A fitted model's guesses for materials that may not exist (not simulated directly):

## Pd2Ge deposited on F-terminated diamond(110)
ML-r2SCAN with HSE06 band edges results
remark: this method failed a lab check
electron injection barrier: 0.90 eV

## IrSi deposited on H-terminated diamond(110)
ML-r2SCAN with HSE06 band edges results
remark: this method failed a lab check
electron injection barrier: 4.91 eV